Rough figures, taken from calculations and perturbed at random

1. monoclinic ZrO2, Cl on O's site next to a vacancy of O: approximate HSE06 transition level for -1/-2 relative to the VBM 5.6 eV
2. monoclinic HfO2 (P21/c), lutetium in place of one hafnium atom paired with the oxygen vacancy: approximate HSE06 transition level above valence band (-1/-2) 5.78 eV
3. HfZrO4 (Pc), first-neighbour pair formed by a single H interstitial and substitutional Y on the Zr site, an ordered alloy: approximate HSE06 position of the 0/-2 level above the VBM 3.93 eV
4. 4H-SiC (P63mc), P_C-V_C complex: approximate HSE06 +3/+2 ionization level above the VBM 1.42 eV